Surrogate-model predictions for materials that may not exist

## orthorhombic AlInN2(100) [wurtzite (11-20)] covered by trigonal ZrSe2(0001)
ML-r2SCAN+rVV10 with HSE06 band edges results
valence band offset (film relative to the substrate): 0.18 eV

## cubic Li2Se(111) covered by cubic Lu2O3(110)
ML-r2SCAN+rVV10 with HSE06 band edges results
valence band offset (film relative to the substrate): -1.51 eV